{"formula": "intermetallic CuPd₂Bi", "sg": "No. 65", "xc": "ML-r²SCAN+rVV10", "estimated band gap [eV]": 0.00}
{"formula": "Ho₃NTe₃", "sg": "No. 14", "case": "point defect Zr_Ho", "xc": "ML-r²SCAN with HSE06 band edges", "remark": "further charges may be stable; 4f levels left out", "(0/+) charge transition level above the VBM [eV]": 1.43}
{"formula": "In0.625Al0.375P/Hg0.0625Zn0.9375S0.8125Te0.1875 on InP(001)", "xc": "ML-HSE06 with spin–orbit coupling", "remark": "this method failed a lab check", "valence band offset ΔEv (positive if lower in Hg₀.₀₆₂₅Zn₀.₉₃₇₅S₀.₈₁₂₅Te₀.₁₈₇₅) [eV]": 0.01}
{"formula": "melt-quenched amorphous In₃₄.₉Ga₂.₈Zn₂.₈O₅₉.₄", "xc": "ML-r²SCAN+rVV10", "remark": "a learned potential made the glass", "per-atom formation energy [eV per atom]": -1.78}
{"formula": "hafnium rhenium silicide Hf₂ReSi", "sg": "No. 225", "case": "(111)-oriented surface", "xc": "ML-RPBE", "Cl adsorption energy (RPBE) [eV]": -1.97}
{"formula": "lithium calcium uranium sulfide LiCaUS₄", "sg": "No. 42", "xc": "ML-r²SCAN+rVV10", "K0 [GPa]": 48.9}
{"formula": "amorphous Si22As8Ga70", "xc": "ML-r²SCAN+D3", "remark": "a learned potential made the glass", "ΔE_form [eV per atom]": -0.48}
{"formula": "melt-quenched amorphous Si₂₅.₈Ta₆.₅O₆₇.₇", "xc": "ML-r²SCAN with HSE06's shift", "remark": "a learned potential made the glass; this method failed a lab check", "estimated optical band gap Eg from the Tauc plot [eV]": 5.55}